Machine-learning estimates, not calculations

compound & functional & remark & work of separation [J/m²] \\
\hline
P63mc GaN(10-10) on R-3m NaRhO2(0001) & ML-estimated r2SCAN+rVV10 & - & 1.2 \\
tetragonal Bi$_2$O$_2$Te(101) covered by tetragonal Nb$_4$O$_5$(201) & ML-estimated r2SCAN+rVV10 & this method failed a lab check: work of separation & 1.2 \\
δ-ZnCl$_2$(100) covered by stannite Cu$_2$CdSnTe$_4$(103) & ML-estimated r2SCAN+rVV10 & - & 0.4 \\
hexagonal CaIn$_2$P$_2$(0001) covered by hexagonal NbSe$_2$(0001) & ML-estimated r2SCAN+rVV10 & this method failed a lab check: work of separation & 1.3 \\
orthorhombic YSi(111) covered by orthorhombic Co$_2$Si(101) & ML-estimated r2SCAN+rVV10 & - & 3.4 \\
cubic Cs$_2$TeBr$_6$(111) covered by cubic CoAl(110) & ML-estimated r2SCAN+rVV10 & this method failed a lab check: work of separation & 0.3 \\
F-43m CdTe(111)B on R-3m RbHoO2(0001) & ML-estimated r2SCAN+rVV10 & - & 0.4 \\
trigonal Ni$_2$In$_3$(10-10) covered by hcp Os(10-10) & ML-estimated r2SCAN+rVV10 & - & 4.4 \\
hexagonal Cr$_2$AlC(10-10) covered by CrB-type NiB(010) & ML-estimated r2SCAN+rVV10 & - & 2.1 \\
tetragonal Hf$_3$Si$_2$(100) covered by orthorhombic Nb$_2$B$_3$(010) & ML-estimated r2SCAN+rVV10 & - & 4.1 \\
Fdd2 Y3Ge5(010) on I4/mcm W2B(101) & ML-estimated r2SCAN+rVV10 & - & 3.2 \\
Ni(001)/TiO$_2$(110) (brookite structure) interface & ML-estimated r2SCAN+rVV10 & this method failed a lab check: a work of adhesion's change between two substrates & 1.6 \\
cubic ScB$_{12}$(111) covered by hcp Os(0001) & ML-estimated r2SCAN+rVV10 & - & 5.8 \\
A15 Nb$_3$Au(100) covered by A15 Nb$_3$Te(111) & ML-estimated r2SCAN+rVV10 & - & 4.1 \\
perovskite GdScO$_3$(001) covered by cubic AgCl(100) & ML-estimated r2SCAN+rVV10 & - & 1 \\
monoclinic LaTaO$_4$(100) covered by orthorhombic MoO$_3$(100) & ML-estimated r2SCAN+rVV10 & - & 0.6 \\
cubic SrTe(100) covered by tetragonal PdHg(111) & ML-estimated r2SCAN+rVV10 & this method failed a lab check: work of separation & 1.1 \\
tetragonal HfO$_2$(001) covered by tetragonal MnAl(001) & ML-estimated r2SCAN+rVV10 & this method failed a lab check: work of separation & 1.6 \\
C2/m NbSb2(001) on P-31m Ta2N(10-10) & ML-estimated r2SCAN+rVV10 & - & 3.6 \\
Fm-3m NiSi2(110) on P-31m PbSb2O6(11-20) & ML-estimated r2SCAN+rVV10 & this method failed a lab check: work of separation & 2.2 \\
β-Ba$_2$TiO$_4$(001) covered by fcc Al(111) & ML-estimated r2SCAN+rVV10 & this method failed a lab check: work of separation & 0.8 \\
cubic Si(100) covered by orthorhombic ZrSi(010) & ML-estimated r2SCAN+rVV10 & this method failed a lab check: work of separation & 3.3 \\
cubic MgAl$_2$O$_4$(100) covered by Heusler Co$_2$FeGa(100) & ML-estimated r2SCAN+rVV10 & this method failed a lab check: work of separation & 2.4 \\
Ga(010)/Mo$_2$C(110) (ζ-Fe2N type) interface & ML-estimated r2SCAN+rVV10 & this method has passed no lab check, and failed one on pairs that react & 3.4 \\